Machine-learning estimates, not calculations

Task: estimate the ML-estimated HSE06 result for Cu at a site normally held by In with a single Ga atom replacing In as its nearest neighbour in bixbyite In2O3.
Answer: binding energy for Cu_In(-2) + Ga_In(0) → Cu_In–Ga_In(-2) -0.02 eV

Task: estimate the ML-HSE06 result for silicon replacing a germanium atom next to titanium replacing a germanium atom in diamond-cubic Ge (space group Fd-3m).
Answer: complex binding energy, Si_Ge(0) + Ti_Ge(0) → Si_Ge–Ti_Ge(0) -0.01 eV

Task: estimate the estimated HSE06 result for an empty La lattice site directly beside Ca on the La sublattice in hexagonal La2O3.
Answer: equilibrium binding energy at the conduction band's bottom -0.31 eV

Q: What does ML-estimated HSE06 give for B on the C sublattice immediately neighbouring interstitial Cl in 3C-SiC?
A: The binding energy for E_F pinned at the valence band's top is 1.66 eV.